A fitted model's guesses for known or invented materials (not first-principles results)

ML-r²SCAN run on Y4PdAl (space group C2/c) finished: reflectivity (650 nm) = 54.6 %
ML-r²SCAN run on Y2AgSi2 (space group P4/mmm) finished: reflectivity (650 nm) = 42.9 %
ML-r²SCAN run on BaSc3In6As2Ir4 (space group I4/mmm) finished: reflectivity (650 nm) = 48.3 %
ML-r²SCAN run on Ru2Hf3Mg (space group P4/mmm, No. 123) finished: reflectivity (650 nm) = 57.5 %
ML-r²SCAN run on CrOCoSn (space group F-43m, No. 216) finished: reflectivity (650 nm) = 43.7 %
ML-r²SCAN run on FeAgTi6 (space group Pm-3, No. 200) finished: reflectivity (650 nm) = 64.4 %
ML-r²SCAN run on AgLaSrBa (space group P4mm, No. 99) finished: reflectivity (650 nm) = 59.2 %
ML-r2SCAN+rVV10 run on Ag3Ba2BSb4 (space group P4mm, No. 99) finished: reflectivity (650 nm) = 39.4 %
ML-r²SCAN run on Ta6MnGe2Ru (space group Imm2) finished: reflectivity (650 nm) = 56.4 %
ML-r²SCAN run on HgAg2Zn7Al2 (space group P3, No. 143) finished: reflectivity (650 nm) = 78.0 %
ML-r²SCAN run on Sn4Ag4Sc3 (space group P2/c, No. 13) finished: reflectivity (650 nm) = 54.8 %
ML-r²SCAN run on Hf6Ti12B2P3Au3S6 (space group P-6m2, No. 187) finished: reflectivity (650 nm) = 55.1 %
ML-r²SCAN run on Zn2Au2Nb2Co (space group R-3m, No. 166) finished: reflectivity (650 nm) = 58.6 %
ML-r²SCAN run on Al3Si2SnPt3 (space group P2/m) finished: reflectivity (650 nm) = 56.0 %
ML-r²SCAN run on AuSc4CTe (space group Cmcm, No. 63) finished: reflectivity (650 nm) = 39.2 %
ML-r²SCAN run on Ca5AgGePt (space group P63/mmc) finished: reflectivity (650 nm) = 55.4 %
ML-r2SCAN+rVV10 run on In5Mg2Pu4Te6AsO (space group Pma2, No. 28) finished: reflectivity (650 nm) = 38.9 %
ML-r²SCAN run on CoV3Ta2 (space group R-3m, No. 166) finished: reflectivity (650 nm) = 61.3 %
ML-r²SCAN run on YGe2Pd5Pb2 (space group C2/m, No. 12) finished: reflectivity (650 nm) = 58.1 %
ML-r²SCAN run on CsBaAu3 (space group Pmma) finished: reflectivity (650 nm) = 38.9 %
ML-r²SCAN run on NiPd4 (space group I4/m) finished: reflectivity (650 nm) = 72.8 %
ML-r²SCAN run on Ag3Te2 (space group R32, No. 155) finished: reflectivity (650 nm) = 32.2 %
ML-r2SCAN+rVV10 run on Mn6Te2Se4S3 (space group R3m, No. 160) finished: reflectivity (650 nm) = 35.4 %
ML-r2SCAN+rVV10 run on Pd3Sb2F (space group Cmcm, No. 63) finished: reflectivity (650 nm) = 63.2 %